Please note that all values here are machine-learned estimates of the indicated method's results, not actual calculations or measurements. Some random noise has been added.

Next is the B_i defect at the interface of Lu5Si3 on Si(001) (remark: an idealized interface), where ML-r2SCAN puts the segregation energy per atom (most stable interface position minus a position inside the semiconductor) at -3.6 eV.
Checked the ML-r2SCAN+rVV10 interfacial work of separation for the Sn(100)/anti-anatase-type Mo2N(100) interface with an amount of B equivalent to 0.80 ML (remark: this method has passed no lab check, and failed one on pairs that react) and got about 1.5 J/m2.
The ML-r2SCAN result for the segregation energy (negative when the best interface site is more stable than a site inside the semiconductor) of the amorphous La0.6Sc0.4O1.5/SiGe(001) heterointerface hosting a substitutional Mg atom (remark: an idealized interface; a learned potential made the glass) is about -1.29 eV.
For B occupying one Si site at the junction of BaSi6 and Si(001) (remark: an idealized interface), the segregation energy per atom (most stable interface position minus a position inside the semiconductor) expected from ML-r2SCAN is -0.2 eV.
The binding energy (cost of moving the two defects far apart, all species neutral) obtained with ML-HSE06 for Ru at a site normally held by Ge immediately neighbouring the Zr interstitial in GeO2 (P42/mnm) is 5.48 eV.
We report the ML-r2SCAN segregation energy (energy change on moving the dopant from inside the semiconductor to its most stable interface site) for an interstitial Zn atom at the junction of Pt3Sn and Si(001) (remark: an idealized interface) as about -2.5 eV.
With ML-HSE06, the neutral-pair binding energy (positive when the pair is more stable than its separate neutral parts) for the nearest-neighbour configuration of the C-on-Ge substitution and an extra Fe atom between lattice sites in germanium is 1.30 eV.
For the Hf_i defect in the interfacial region of Al/Ge(001) (remark: an idealized interface), the ML-r2SCAN segregation energy (best interface site versus semiconductor bulk, negative values favour pile-up) is about -3.02 eV.
Within ML-r2SCAN, the segregation energy (dopant energy at the best interface site minus that inside the semiconductor) for B occupying one Si site at the buried interface of Pt3Sn (relaxed from COD 1523555)-covered Si(001) (remark: an idealized interface) comes to -0.2 eV.
Estimated defect-pair binding energy (all species neutral, positive for attraction) for Si (Fd-3m) with a substitutional Sn atom sitting right next to the S-on-Si substitution (ML-HSE06): 0.8 eV.
ML-HSE06 puts the defect-pair binding energy (all species neutral, positive for attraction) for the nearest-neighbour configuration of the Si-on-Mo substitution and a single O adatom in monolayer MoTe2 at 1.5 eV.
